Estimates from a network trained on simulations for real and hypothetical materials (not simulated directly):

[ML-DFT-r2SCAN] crystalline Sn₃LuC₄/a-ZrO₂ gate stack, interfacial oxygen 7 nm⁻² (remark: a learned potential made the glass): unrelaxed work of adhesion = 2.92 J m⁻²
[ML-DFT-r2SCAN] Sc3CoC4 on SiGe(001): areal energy density of the interface = 0.23 J m⁻²
[ML-r2SCAN+rVV10 with HSE06 band edges] KCl (110) with an Au (001) overlayer: n-type Schottky barrier height = 3.36 eV
[ML-DFT-r2SCAN] AgCu₃ (Pm3̄m, no. 221), neutral vacant Ag site, Ag-rich chemical potentials: E_f = 0.97 eV
[ML-r2SCAN+rVV10] hexagonal Hf (101̄1) deposited on cubic C (100), fit 2 (remark: this method failed a lab check): W_sep = 5.61 J m⁻²
[ML-r2SCAN+D3] amorphous Ge11Si10Se54S25 (remark: a learned potential made the glass): predicted band gap excluding tail states = 1.99 eV
[an ML model of a learned potential] amorphous GeSbS (atomic ratio Ge:Sb:S = 48:23:29): mass density ρ_m = 4.58 g/cm³
[ML-r2SCAN+rVV10] Os2IrSc (Fm-3m), (221) surface: work function φ = 4.26 eV